## cubic ScAl₃(111) contact to orthorhombic BaSiN₂(010)
ML-r2SCAN+rVV10 with HSE06 band edges results
remark: this method failed a lab check
Schottky barrier height for electrons: 3.8 eV